Rough figures, taken from calculations and perturbed at random

| crystal | system | functional | remark | E_bind (> 0 is attractive) for (Vac_O–Vac_Ti) (q = +2) formed from Vac_O (q = +2) + Vac_Ti (q = 0) [eV] |
|---|---|---|---|---|
| rutile (TiO₂) | vacant O site adjacent to a vacant Ti site | approximate HSE06 | sensitive to the host's soft mode; the host may rearrange around v_O–v_Ti(+2); a lower state of v_O–v_Ti(+2) may be missing; the host may rearrange around v_Ti(0) | 0.34 |